# Values estimated by a neural network for possibly hypothetical materials (not first-principles results)

ML-r²SCAN predicts that Mg$_4$Pt$_5$Ga$_2$ intermetallic (C2/m, no. 12) has an abs. cross section per particle volume (small sphere in water, 400–700 nm) of 21 μm²/μm³.
ML-r²SCAN predicts that NiPt8 (I-4m2) has an abs. cross section per particle volume (small sphere in water, 400–700 nm) of 12 μm²/μm³.
ML-r²SCAN predicts that Au5Ga4 (Cmmm) has an abs. cross section per particle volume (small sphere in water, 400–700 nm) of 12 μm²/μm³.
ML-r²SCAN predicts that Y4NpCr2In12B12 (P2/m) has an abs. cross section per particle volume (small sphere in water, 400–700 nm) of 13 μm²/μm³.
ML-r²SCAN predicts that PGe$_7$ (Immm, no. 71) has an abs. cross section per particle volume (small sphere in water, 400–700 nm) of 6.8 μm²/μm³.
ML-r²SCAN predicts that Hf$_3$Ti$_2$NbGa$_{15}$Sn (Pm$\bar{3}$, no. 200) has an abs. cross section per particle volume (small sphere in water, 400–700 nm) of 10 μm²/μm³.
ML-r²SCAN predicts that Sr$_4$YIn$_5$ intermetallic (P4/mmm, no. 123) has an abs. cross section per particle volume (small sphere in water, 400–700 nm) of 25 μm²/μm³.
ML-r²SCAN gives Ti$_3$Mn intermetallic (Pm$\bar{3}$n, no. 223) an abs. cross section per particle volume (small sphere in water, 400–700 nm) of 15 μm²/μm³.
ML-r²SCAN predicts that SiEuIr2O2 (P-4m2) has an abs. cross section per particle volume (small sphere in water, 400–700 nm) of 17 μm²/μm³.
ML-r²SCAN gives La$_2$Mg$_6$Cr$_6$Ga$_{10}$Ag$_{15}$ (P4/mmm, no. 123) an abs. cross section per particle volume (small sphere in water, 400–700 nm) of 17 μm²/μm³.
ML-r²SCAN gives PdAg6Au (P4/mmm) an abs. cross section per particle volume (small sphere in water, 400–700 nm) of 35 μm²/μm³.
ML-r²SCAN+rVV10 predicts that TaH2Se2 (Pbcn) has an abs. cross section per particle volume (small sphere in water, 400–700 nm) of 11 μm²/μm³.